formula & space group & functional & average sound velocity [km s⁻¹] \\
\hline
MgPd$_{5}$P & No. 123 & ML-r2SCAN & 2.9 \\
Bi$_{2}$TiLa$_{6}$ & No. 189 & ML-r²SCAN+rVV10 & 1.9 \\
Mg3MoP4 & Pmn21 & ML-r2SCAN & 3.5 \\
Ag$_{2}$Ga$_{4}$Zr$_{3}$ & No. 12 & ML-r2SCAN & 3.1 \\
BaSrGeZrSe$_{6}$ & No. 216 & ML-r2SCAN & 2.4 \\
ordered Ba$_{0.5}$Sr$_{0.5}$In & No. 225 & ML-r2SCAN & 2.0 \\
LiNd2NbN6 & P21/c & ML-r2SCAN & 3.7 \\
orthorhombic Cu1 O4 Tb2 & Cmce & ML-r2SCAN & 3.0 \\